ML-HSE06+SOC gives the InP/Al0.625Ga0.375As0.5Sb0.5 heterojunction grown on InP(110) (remark: this method failed a lab check) a hole barrier from the first layer into the second of -0.58 eV.

ML-HSE06+SOC predicts that the AlAs1−xPx (x = 0.625)/Al0.5Ga0.5As0.125P0.875 heterojunction grown on GaP(110) (remark: this method failed a lab check) has a hole barrier from the first layer into the second of -0.07 eV.

ML-HSE06+SOC predicts that the CdxMg1−xTe (x = 0.6875)/Hg0.5Mg0.5S0.25Te0.75 heterojunction grown on MgTe(110) (remark: this method failed a lab check) has a hole barrier from the first layer into the second of 0.00 eV.

ML-HSE06+SOC gives the In0.625Ga0.375As0.4375P0.5625/AlAs1−xSbx (x = 0.25) heterojunction grown on GaAs(001) (remark: this method failed a lab check) a hole barrier from the first layer into the second of -0.06 eV.

ML-HSE06+SOC gives AlAs0.125Sb0.875/AlAs on GaAs(001) (remark: this method failed a lab check) a hole barrier from the first layer into the second of 1.22 eV.

ML-HSE06+SOC gives the In0.625Ga0.375As0.8125P0.1875/GaP heterojunction grown on GaAs(001) (remark: this method failed a lab check) a hole barrier from the first layer into the second of 0.42 eV.

ML-HSE06+SOC gives the InxGa1−xAs (x = 0.5)/GaSb1−xPx (x = 0.0625) heterojunction grown on GaAs(001) (remark: this method failed a lab check) a hole barrier from the first layer into the second of -0.86 eV.

ML-HSE06+SOC gives InP/In0.5625Al0.3125Ga0.125As on In0.625Ga0.375As(001) (remark: this method failed a lab check) a hole barrier from the first layer into the second of -0.26 eV.